Estimated by a model fitted to DFT

Within ML-estimated r²SCAN+rVV10, Cmc21 MoP2(111) on Pm-3m HfIr3(100) is found to have a work of separation of 4.44 J/m².

a film of YbHg(110) [Pm-3m] on WO3(001) [P4/nmm] was studied in ML-estimated r²SCAN+rVV10 (remark: this method failed a lab check: work of separation), where its work of separation equals 2.09 J/m².

a film of NbTe4(100) [P4/mcc] on V3B2(100) [P4/mbm] was studied in ML-estimated r²SCAN+rVV10, where its work of separation equals 2.35 J/m².

a film of TaMoN(001) [P4/nmm] on SrMg2As2(10-11) [P-3m1] was studied in ML-estimated r²SCAN+rVV10 (remark: this method failed a lab check: work of separation), where its work of separation equals 0.83 J/m².

a film of ZrH2(101) [I4/mmm] on CrB4(100) [Pnnm] was studied in ML-estimated r²SCAN+rVV10, where its work of separation equals 4.21 J/m².

Within ML-estimated r²SCAN+rVV10, C2/m Pt3Si(110) on I4/mmm Y2BiO2(001) is found to have a work of separation of 3.6 J/m².

Within ML-estimated r²SCAN+rVV10, a film of ThSe(100) [Fm-3m] on KYS2(10-14) [R-3m] (remark: this method failed a lab check: work of separation) is found to have a work of separation of 1.07 J/m².

Within ML-estimated r²SCAN+rVV10, a film of TbZn(110) [Pm-3m] on CaBr2(010) [Pnnm] (remark: this method failed a lab check: work of separation) is found to have a work of separation of 0.65 J/m².

a film of Mo3Al2C(100) [P4132] on Pb(100) [Fm-3m] was studied in ML-estimated r²SCAN+rVV10, where its work of separation equals 2.07 J/m².

Pm-3m BaMoO3(100) on P4/nmm NdOCl(001) was studied in ML-estimated r²SCAN+rVV10 (remark: this method failed a lab check: work of separation), where its work of separation equals 0.93 J/m².

Within ML-estimated r²SCAN+rVV10, Au(111) on MoO2(100) (tugarinovite structure) (remark: this method has passed no lab check, and failed one on pairs that react) is found to have a work of separation of 1.07 J/m².

Within ML-estimated r²SCAN+rVV10, Fm-3m RbBr(100) on Fm-3m CaTe(100) is found to have a work of separation of 0.21 J/m².

a film of TiAlN2(001) [P4/mmm] [rock salt (100)] on PrSF(001) [P4/nmm] was studied in ML-estimated r²SCAN+rVV10 (remark: this method failed a lab check: work of separation), where its work of separation equals 1.33 J/m².

Within ML-estimated r²SCAN+rVV10, a film of Mo3Ga(110) [Pm-3n] on Nb3Pt(100) [Pm-3n] is found to have a work of separation of 5.24 J/m².

Within ML-estimated r²SCAN+rVV10, a film of TaO2(110) [P42/mnm] on TlAlF4(001) [P4/mmm] (remark: this method failed a lab check: work of separation) is found to have a work of separation of 0.32 J/m².

Within ML-estimated r²SCAN+rVV10, a film of CoGa3(100) [P42/mnm] on MgO(100) [Fm-3m] (remark: this method failed a lab check: work of separation) is found to have a work of separation of 0.66 J/m².

Within ML-estimated r²SCAN+rVV10, F-43m AlSb(110) on Pm-3m LaAlO3(110) is found to have a work of separation of 1.18 J/m².

Within ML-estimated r²SCAN+rVV10, a film of RhTe(10-10) [P63/mmc] on Ni3Se2(10-11) [R32] is found to have a work of separation of 0.56 J/m².

a film of TaC(100) [Fm-3m] on Sr3SiO(010) [Pnma] was studied in ML-estimated r²SCAN+rVV10 (remark: this method failed a lab check: work of separation), where its work of separation equals 1.27 J/m².

a film of Cu15Si4(110) [I-43d] on ZrTe(10-10) [P-6m2] was studied in ML-estimated r²SCAN+rVV10, where its work of separation equals 1.2 J/m².

Within ML-estimated r²SCAN+rVV10, a film of TiC(100) [Fm-3m] on Sr(0001) [P63/mmc] is found to have a work of separation of 1.61 J/m².

Within ML-estimated r²SCAN+rVV10, the Ca(001)–LaInO3(100) interface (remark: this method failed a lab check: a work of adhesion's change between two substrates) is found to have a work of separation of 2.14 J/m².

a film of NbC(100) [Fm-3m] on OsAl2(001) [I4/mmm] was studied in ML-estimated r²SCAN+rVV10 (remark: this method failed a lab check: work of separation), where its work of separation equals 3.78 J/m².

a film of LaPt2(110) [Fd-3m] on NdMg2(110) [Fd-3m] was studied in ML-estimated r²SCAN+rVV10, where its work of separation equals 2.67 J/m².

a film of TbHg(100) [Pm-3m] on ScS(100) [Fm-3m] was studied in ML-estimated r²SCAN+rVV10, where its work of separation equals 1.95 J/m².

Within ML-estimated r²SCAN+rVV10, P-3m1 Cs2PtC2(10-10) on Pbcm CaNb2O4(010) is found to have a work of separation of 1.53 J/m².

a film of TaTe4(100) [P4/mcc] on TaSe3(10-2) [P21/m] was studied in ML-estimated r²SCAN+rVV10, where its work of separation equals 0.28 J/m².

Within ML-estimated r²SCAN+rVV10, a film of HoRh(100) [Pm-3m] on SrS2(001) [I4/mcm] (remark: this method failed a lab check: work of separation) is found to have a work of separation of 2.96 J/m².

Within ML-estimated r²SCAN+rVV10, a film of Nb3Te(111) [Pm-3n] on GaP(111)B [F-43m] (remark: this method failed a lab check: work of separation) is found to have a work of separation of 3.17 J/m².

Within ML-estimated r²SCAN+rVV10, a film of CuAl(10-1) [C2/m] on PbTiO3(100) [Pm-3m] (remark: this method failed a lab check: work of separation) is found to have a work of separation of 1.86 J/m².

the Cu(111)–CaSnO3(001) interface was studied in ML-estimated r²SCAN+rVV10 (remark: this method failed a lab check: a work of adhesion's change between two substrates), where its work of separation equals 1.45 J/m².

I4/mcm Zr2Ni(101) on Pna21 CdP2(010) was studied in ML-estimated r²SCAN+rVV10 (remark: this method failed a lab check: work of separation), where its work of separation equals 2.32 J/m².